Machine-learning estimates, not calculations

surrogate r²SCAN+rVV10 gives F-43m CdS(100) on R-3 Ba2BiSbO6(01-12) a work of separation of 1 J/m^2.
surrogate r²SCAN+rVV10 predicts that P6422 TaSi2(10-11) on I4/mmm TiGa3(101) has a work of separation of 3 J/m^2.